Surrogate-model predictions

When S on O's site next to Y on Hf's site in monoclinic HfO2 (P21/c) is calculated with surrogate DFT-HSE06, the pairing energy (S(O)^{0} + Y(Hf)^{-} → (S(O)-Y(Hf))^{-}, > 0 is attractive) is 0.21 eV. We ran ML-estimated DFT-HSE06 on a Si substitutional on Ga complexed with interstitial Mn in beta-gallium(III) oxide (C2/m) and found that its pairing energy (Si(Ga)^{+} + Mn(i)^{3+} → (Si(Ga)-Mn(i))^{4+}, > 0 is attractive) is -0.97 eV.